ML-r²SCAN with hybrid band edges predicts that the 4H-SiC/a-Si0.8Er0.2O1.5 interface (remark: a learned potential made the glass; this method failed a lab check; 4f levels left out) has a conduction-band offset ΔEc (Si0.8Er0.2O1.5 relative to 4H-SiC) of 2.27 eV. ML-r²SCAN with hybrid band edges predicts that the GaN/a-Lu0.6Y0.4O1.29N0.14 interface (remark: a learned potential made the glass; this method failed a lab check) has a conduction-band offset ΔEc (Lu0.6Y0.4O1.29N0.14 relative to GaN) of 1.25 eV. ML-r²SCAN with hybrid band edges gives the GaN/a-Ti0.8Si0.2O1.71N0.19 interface (remark: a learned potential made the glass; this method failed a lab check) a conduction-band offset ΔEc (Ti0.8Si0.2O1.71N0.19 relative to GaN) of 0.82 eV. ML-r²SCAN with hybrid band edges predicts that the WS2 monolayer/a-Mg0.8Al0.2O1.1 interface (remark: a learned potential made the glass; this method failed a lab check) has a conduction-band offset ΔEc (Mg0.8Al0.2O1.1 relative to WS2) of 2.69 eV. ML-r²SCAN with hybrid band edges gives the GaN/a-Zr0.7Ga0.3O1.85 interface (remark: a learned potential made the glass; this method failed a lab check) a conduction-band offset ΔEc (Zr0.7Ga0.3O1.85 relative to GaN) of 1.43 eV. ML-r²SCAN with hybrid band edges predicts that the InGaAs2/a-Zr0.7Ti0.3O2 interface (remark: a learned potential made the glass; this method failed a lab check) has a conduction-band offset ΔEc (Zr0.7Ti0.3O2 relative to InGaAs2) of 1.95 eV. ML-r²SCAN with hybrid band edges gives amorphous Al2Si2O7 on InP (remark: a learned potential made the glass; this method failed a lab check) a conduction-band offset ΔEc (Al2Si2O7 relative to InP) of 3.91 eV. ML-r²SCAN with hybrid band edges predicts that amorphous Ca2Y2O5 on Si (remark: a learned potential made the glass; this method failed a lab check) has a conduction-band offset ΔEc (Ca2Y2O5 relative to Si) of 1.41 eV.